Machine-learning estimates, not calculations

compound, theory, remark, separation work [J/m2]
SrNb4O6 (001) [P4/mmm] covered by HfC (100) [Fm-3m], estimated r2SCAN+rVV10, -, 1.23
GeSb2Te4 (0001) [R-3m] covered by PtSe2 (0001) [P-3m1], estimated r2SCAN+rVV10, this method failed a lab check: work of separation, 0.31
ScB2 (0001) [P6/mmm] covered by Cu3Sn (001) [Pmmn], estimated r2SCAN+rVV10, -, 2.99
ZrTe (10-10) [P-6m2] covered by MnGa (001) [P4/mmm], estimated r2SCAN+rVV10, -, 1.84
CrB4 (001) [Pnnm] covered by Ni (100) [Fm-3m], estimated r2SCAN+rVV10, -, 4.84
TlErS2 (0001) [R-3m] covered by TaO2 (110) [P42/mnm], estimated r2SCAN+rVV10, this method failed a lab check: work of separation, 0.53
BaTe3 (001) [P-421m] covered by Y3Ge5 (011) [Fdd2], estimated r2SCAN+rVV10, this method failed a lab check: work of separation, 0.93
Ba3As2O8 (01-12) [R-3m] covered by YGe3 (010) [Cmcm], estimated r2SCAN+rVV10, this method failed a lab check: work of separation, 1.08